# Machine-learning estimates for real and hypothetical materials (not calculations)

ML-r2SCAN run on Y5Co2Ge (I4/mcm) finished: bulk elastic modulus = 59 GPa
ML-r2SCAN+rVV10 with HSE06 band edges run on P4/mmm NbRu(101) on P42/mnm MgSb2O6(100) (remark: this method failed a lab check) finished: Schottky barrier Φn = -0.29 eV
ML-PBEsol run on SrYScHf₂N₅(213̄0) (P6₃mc) finished: vacuum work function = 2.32 eV
ML-r2SCAN run on Mo-doped Ni at 500 K finished: free energy change per solute atom on segregation from the bulk to grain boundaries = -0.28 eV
ML-HSE06 run on Rb₂Ti₂Se₅ (rubidium titanium selenide) (C2/c) finished: optical permittivity ε_opt = 6.12
ML-r2SCAN run on Sr-Y-Pd-Ga compound SrYPdGa (Amm2) finished: plasma frequency = 3.35 eV
ML-r2SCAN+rVV10 run on BeGaSiSb3 (C2221) finished: estimated VBM–CBM gap = 0.61 eV
ML-r2SCAN run on V-Mo-Ru compound V₁₂MoRu₃ (P4/mmm), (100)-oriented surface finished: vacuum work function = 4.53 eV
ML-r2SCAN+U run on GeSn₂O₅ (Pmn2₁) finished: estimated VBM–CBM gap = 1.36 eV
ML-HSE06 run on Na₂Pd₂CeSe₄ (sodium palladium cerium selenide) (C2/m) finished: estimated VBM–CBM gap = 0.00 eV
ML-r2SCAN+rVV10 with HSE06 band edges run on P6/mmm YCo5(10-10) on C2/c Ba2ZnO3(001) (remark: this method failed a lab check) finished: Schottky barrier Φn = 1.00 eV
an ML model of a dielectric-dependent hybrid+SOC run on KNbO3/BaSnO3 on PrScO3(001) (remark: this method failed a lab check) finished: barrier height for holes going from the first layer to the second layer = 0.64 eV
ML-r2SCAN+rVV10 run on bilayer Nb3SnTe6 (remark: this method failed a lab check) finished: W_sep = 0.376 J/m2
ML-HSE06 run on SrBi2O4 (C2/m), (31-1) surface, from the bulk band edges finished: ionisation energy = 5.59 eV
ML-r2SCAN+rVV10 with HSE06 band edges run on RbHoS₂(0001) with a LaTaO₄(001) overlayer (remark: 4f levels left out) finished: barrier height for holes going from the film to the substrate = -3.90 eV
ML-r2SCAN run on SrAg₂MgV₂O₈ (P3̄) finished: shear modulus = 33.2 GPa
ML-r2SCAN+rVV10 run on C₁₀H₁₀N₂(100) (P2₁) finished: ionisation energy = 5.05 eV
an ML model of a dielectric-dependent hybrid+SOC run on KTaO₃–YLuO₃ heterointerface on a (001) YInO₃ substrate (remark: this method failed a lab check) finished: barrier height for holes going from the first layer to the second layer = -0.36 eV
ML-G0W0 with spin-orbit coupling run on Ag₃SbS₃ (P2₁2₁2₁) finished: estimated VBM–CBM gap = 2.07 eV
ML-PBEsol+SOC run on W₂C (tungsten carbide) (P6₃/mmc) finished: resistivity ρ at 300 K = 24.1 μΩ-cm
ML-HSE06 run on K2SrCr2O8 (R-3m), (10-11) surface, from the bulk band edges finished: ionisation energy = 6.46 eV
ML-HSE06 run on CdZnS₂ (cadmium zinc sulfide) (Cm), point defect Ag(Zn) (remark: further charges may be stable) finished: (0/-1) acceptor level above the valence band = 0.60 eV
ML-r2SCAN+rVV10 run on non-crystalline Zr₀.₃₅Hf₀.₃₃Ba₀.₃₂O₁.₆₈ (remark: a learned potential made the glass) finished: Young modulus = 85 GPa
an ML model of the study of adsorption in HSE06 (starting from r2SCAN's structures) run on Ta₁₄Al₁₅B₃ (tantalum aluminum boride) (I4/mcm), (213)-oriented surface finished: HSE06 adsorption energy of H = -1.16 eV
ML-r2SCAN+rVV10 run on Tm₄Al₂In₃Ga₆P₁₅ (Cc) finished: direction-averaged phonon thermal conductivity of the isotopically pure crystal at 300 K from the Boltzmann transport equation with r2SCAN = 4.0 W m⁻¹ K⁻¹
ML-r2SCAN run on crystalline MoNb/SiO₂ interface (remark: a learned potential made the glass; this method failed a lab check) finished: gate electrode EWF = 4.05 eV
ML-r2SCAN with HSE06's shift run on non-crystalline Ge₀.₄Si₀.₄₈S₀.₁₂ (remark: a learned potential made the glass; this method failed a lab check) finished: estimated optical band gap Eg from the Tauc plot = 0.94 eV
ML-r2SCAN run on RbNa₂As (rubidium sodium arsenide) (Fm3̄m), As and Na on each other's sites, charge: 0 finished: formation energy of a pair of neighbouring anti-site defects = 2.78 eV
ML-r2SCAN+U run on Ba₃Ni₂O₅ (barium nickel oxide) (Immm) finished: bulk elastic modulus = 99 GPa
ML-r2SCAN run on BiAsIrRu₂ (Cm) finished: resistivity ρ at 300 K = 45.0 μΩ-cm
ML-r2SCANh run on Cu2Sr28PtSbO32 (Cmmm) finished: enthalpy of formation = -2.69 eV/atom
ML-r2SCAN+rVV10 with HSE06 band edges run on Ta₂AlC(0001) contact on SnNb₂O₆(100) (remark: this method failed a lab check) finished: Schottky barrier Φn = 0.48 eV